Surrogate-model predictions

compound; space group; system; theory; remark; result
wurtzite AlN; P63mc; Mn on the Al site paired with Y on the Al site; estimated HSE06; shallow levels aren't counted; +1/0 ionization level above the VBM 1.33 eV
4H-SiC; -; nearest-neighbour pair of one Ba atom in place of a host Si atom and one Cl atom in place of a host C atom; ML-predicted HSE06; shallow levels aren't counted; energy of the +3/+2 transition above the valence band top 0.19 eV
HfO2; Pca21; first-neighbour pair formed by the La_Hf substitutional defect and one Mo atom in place of a host Hf atom; ML-predicted HSE06; -; binding energy (positive if they attract) (Fermi level at the host's own trapped hole's level) -0.12 eV
molybdenite (MoS2); P63/mmc; Al_Mo-Sc_Mo pair; estimated HSE06; -; pair binding energy for a Fermi level at the conduction band's bottom -1.71 eV
cubic BN; -; complex of one Mo atom in place of a host B atom and substitutional P on the N site at nearest-neighbour separation; ML-estimated HSE06; -; neutral binding energy 0.53 eV
In2O3; Ia-3; Cl_i [+3], bixbyite; estimated r2SCAN; -; migration barrier 1.55 eV
zinc-blende ZnS; -; As on the S sublattice directly beside a single W atom replacing Zn; estimated HSE06; -; stabilization energy of the pair in As_S(-1) + W_Zn(+1) → As_S–W_Zn(0) 1.04 eV
quartz-type GeO2; -; 1NN complex of Mn substituting for Ge with the S_O substitutional defect; ML-estimated HSE06; shallow levels aren't counted; ε(+2/+1) − E_V 1.24 eV
Si-I; -; Pt replacing a Si atom paired with a Si_i interstitial; ML-predicted HSE06; -; binding energy (positive if they attract) (Pt_Si(0) + Si_i(+2) → Pt_Si–Si_i(+2)) 1.85 eV
HfZrO4; Pc; substitutional La on the Hf site adjacent to substitutional Te on the O site, an ordered alloy; ML-HSE06; -; binding energy evaluated at the conduction band's bottom 0.36 eV
α-BeO; -; Li substituting for Be paired with a vacant Be site; ML-predicted HSE06; shallow levels aren't counted; transition level above valence band (-1/-2) 2.61 eV
2H-WS2; P63/mmc; gallium replacing a tungsten atom next to molybdenum substituting for tungsten; ML-predicted HSE06; shallow levels aren't counted; ε(-2/-3) − E_V 1.12 eV